* TeIrO₄ [I4₁md, tetragonal]: ML-r2SCAN meta-GGA bare plasma frequency ω_pl 2.0 eV
* LiAgAt₂(11-20) [P3m1, trigonal]: ML-r²SCAN+rVV10 surface energy per unit area 0.2 J m⁻²